Within ML-r²SCAN, Fe4Hf15As (P4/mmm) is found to have an unsigned degree of spin polarisation at E_F of 0 %.
SrLaAgTe2Se (Cmcm) was studied in ML-r2SCAN+rVV10, where its estimated band-gap deformation potential dE_g/d ln V equals 2.2 eV.
Pb9SeS2O6 (P-1) was studied in ML-r2SCAN+rVV10, where its energy separation between the two highest valence bands equals 0.15 eV.
Ga8SbAs7 (F-43m) was studied in ML-r²SCAN, where its max. longitudinal piezo voltage constant g equals 21 mV m/N.